Estimates from a network trained on simulations:

Calculations on the junction between β-Al₀.₇₅In₀.₂₅GaO₃ and β-(Al₀.₃₇₅Ga₀.₆₂₅)₂O₃ on a (−201) β-Al₁.₅Ga₀.₅O₃ substrate with an ML model of a dielectric-dependent hybrid+SOC (remark: this method failed a lab check) yield a conduction band discontinuity ΔE_c (positive if higher in the second layer) of 0.17 eV.
Calculations on Si₁₈.₁B₁₂.₁Mg₁₀.₁O₅₀.₁N₉.₆ glass with ML-r²SCAN+rVV10 (remark: a learned potential made the glass) yield a mass density of 2.47 g/cm^3.
Calculations on W_Ta in Sr₂TaN₃ (C2/c, monoclinic) (in the growth that favours it most) with ML-r²SCAN with HSE06 band edges (remark: further charges may be stable) yield a defect formation energy E^f for a mid-gap Fermi level of -0.28 eV.
Calculations on Co2Ga2Sn (P-3m1) with ML-DFT (r2SCAN) yield a predicted VBM–CBM gap of 0.00 eV.
With ML-DFT (r2SCAN), we obtain for Ba₄Cu₈As₅P₅Os₂W₂ (P-4m2, tetragonal) a compression modulus of 83 GPa.
With ML-r²SCANh, we obtain for Hf₂TiO₆ (Pbcn, orthorhombic) a ΔE_f of -3.67 eV atom⁻¹.
Calculations on a PbTe (110)/Si (100) junction, coincidence cell 3 with ML-r²SCAN+rVV10 with HSE06 band edges yield a valence band discontinuity ΔE_v (positive if higher in the film) of -0.06 eV.
With an ML model of a dielectric-dependent hybrid+SOC, we obtain for the junction between KTaO₃ and SrSnO₃ on a (001) SrTiO₃ substrate (remark: this method failed a lab check) a conduction band discontinuity ΔE_c (positive if higher in the second layer) of 0.48 eV.